What's the ML-estimated lattice constant a of tetragonal Ir$_{0.9}$Rh$_{0.1}$Ni (space group P4/mmm)? It's 2.875 Å.